Machine-learning estimates for possibly hypothetical materials

Ba-Ag-Au-In compound BaAg₂AuIn (Imm2, #44)
functional: ML-r2SCAN
predicted E_g: 0.0 eV

Sr-Ag-In compound SrAgIn₅ (P4/mmm, #123)
functional: ML-r2SCAN
predicted E_g: 0.0 eV

Ni-Zn-Ag compound Ni₂Zn₆Ag (R3̄m, #166)
functional: ML-r2SCAN
predicted E_g: 0.0 eV

palladium tin telluride Pd₃SnTe (Pmmn, #59)
functional: ML-r2SCAN
predicted E_g: 0.0 eV

calcium iron nickel boride Ca₁₄FeNi₂B₅ (P4/mnc, #128)
functional: ML-r2SCAN
predicted E_g: 0.0 eV

Sr6AlAg (I4/mmm)
functional: ML-r2SCAN
predicted E_g: 0.0 eV

Ba2ScCl7 (P21)
functional: ML-r²SCAN+rVV10
predicted E_g: 4.1 eV

cesium barium selenide Cs₂BaSe₂ (I4/mmm, #139)
functional: ML-r2SCAN
predicted E_g: 2.2 eV

Ca₂Ga₇InLa₁₄Pt₁₆ (P31m, #157)
functional: ML-r2SCAN
predicted E_g: 0.0 eV

Ta2V2Cr2RuRh (P4mm)
functional: ML-r2SCAN
predicted E_g: 0.0 eV

Rh-Pd-Pt compound Rh₃Pd₂Pt₃ (C2/m, #12)
functional: ML-r2SCAN
predicted E_g: 0.0 eV

Cd12H18O2S (P-1)
functional: ML-r²SCAN+rVV10
predicted E_g: 1.6 eV

HILi₂O (P2₁/m, #11)
functional: ML-r2SCAN
predicted E_g: 4.7 eV

platinum arsenide Pt₂As (P6₃/mmc, #194)
functional: ML-PBEsol
predicted E_g: 0.0 eV

Ge2CO2 (P3)
functional: ML-r²SCAN+rVV10
predicted E_g: 2.6 eV

La-Y-Ga-Sn compound LaYGaSn (Pmmm, #47)
functional: ML-r2SCAN
predicted E_g: 0.0 eV

Cu3WSe5 (P63/mmc)
functional: ML-r²SCAN+rVV10
predicted E_g: 0.0 eV

GeK₂O₃ (P2₁/c, #14)
functional: ML-r2SCAN
predicted E_g: 3.9 eV

Y2Ga (Pmma)
functional: ML-r2SCAN
predicted E_g: 0.0 eV

strontium palladium oxide Sr₅Pd₂O₉ (P321, #150)
functional: ML-r²SCANh
predicted E_g: 3.0 eV

Zn3Rh6Ag (Immm)
functional: ML-r2SCAN
predicted E_g: 0.0 eV

scandium zirconium selenide Sc₃ZrSe₄ (Pm3̄m, #221)
functional: ML-r2SCAN
predicted E_g: 0.0 eV

Ge₃La₄O₁₈Sn₃ (Pbam, #55)
functional: ML-r2SCAN
predicted E_g: 3.1 eV

CdLiMgO₈RbV₂ (P2₁, #4)
functional: ML-r2SCAN
predicted E_g: 3.9 eV

Nd₂O₁₀Tb₄ (P2₁/c, #14)
functional: ML-r2SCAN
remark: 4f levels left out
predicted E_g: 4.3 eV

LaSc3O6 (C2/c)
functional: ML-r2SCAN
predicted E_g: 3.9 eV

BaCu6O4 (Pnna)
functional: ML-r2SCAN
predicted E_g: 1.3 eV

Tl5In10Sb8As7 (C2)
functional: ML-r²SCAN+rVV10
predicted E_g: 0.0 eV

B₁₇C₂NaP₆Si (P2₁, #4)
functional: ML-r²SCAN+rVV10
predicted E_g: 1.6 eV

Ba-Al-Zn-Ag compound Ba₇Al₄ZnAg₂ (R3, #146)
functional: ML-r2SCAN
predicted E_g: 0.0 eV

Mg-Fe-Au-Al compound Mg₂Fe₃AuAl₁₄ (I4̄m2, #119)
functional: ML-r2SCAN
predicted E_g: 0.0 eV

hafnium titanium germanide HfTiGe (I4/mmm, #139)
functional: ML-r2SCAN
predicted E_g: 0.0 eV